Wherever a method is named below, the value is a machine-learned estimate of what it would give, not a calculation or measurement. Some random noise has been added.

For the segregation energy (negative when the best interface site is more stable than a site inside the semiconductor) for Sb on a host lattice site at the interface of Si(111) with an overlayer of LaRh3 (remark: an idealized interface), the ML-estimated r2SCAN value is -1.0 eV.
In this work, the segregation energy (minimum dopant energy over interface sites minus its energy within the semiconductor) for substitutional Al on the Ge site located at the Ge(111)/PdGe boundary (remark: an idealized interface) at the ML-estimated r2SCAN level is about -1.1 eV.
The segregation energy (energy change on moving the dopant from inside the semiconductor to its most stable interface site) for a single F interstitial where Zr (hcp) meets Ge(001) (remark: an idealized interface), according to ML-estimated r2SCAN, is -1.9 eV.
The value we adopt for the ML-estimated r2SCAN bulk-to-interface segregation energy of a single N interstitial placed at the EuSi2-on-SiGe(001) interface (remark: an idealized interface) is about -3.2 eV.
Result for a single Zn atom replacing Si at an interface site in the amorphous Al2O3/Si3Ge(001) stack (remark: an idealized interface; a learned potential made the glass), ML-estimated r2SCAN level, interface segregation energy: 0.3 eV.
Property: segregation energy (final minus initial energy as the dopant leaves the semiconductor interior for the best interface site); system: one Zn atom in an interstitial position at the Cr/SiGe(110) interface (remark: an idealized interface); ML-estimated r2SCAN value: -2.6 eV.
If you need the segregation energy (final minus initial energy as the dopant leaves the semiconductor interior for the best interface site) for the Mg_Si substitutional defect at the boundary between SiGe(110) and a film of Cd (remark: an idealized interface), ML-estimated r2SCAN gives -2.2 eV.
The ML-estimated r2SCAN result for the dopant segregation energy (best interface site relative to the semiconductor interior, negative if the interface is preferred) of substitutional C at the interface that Si(001) forms with NiGe (remark: an idealized interface) is -0.9 eV.
For the segregation energy (minimum dopant energy over interface sites minus its energy within the semiconductor) of YPt2 on Ge(001) with a single Ga atom replacing Ge at the interface (remark: an idealized interface), ML-estimated r2SCAN yields about -0.3 eV.
Evaluating the interfacial segregation energy for a single B interstitial at the interface of EuSi2 (ThSi2 type) on SiGe(001) (remark: an idealized interface) with ML-estimated r2SCAN gives about -3.28 eV.
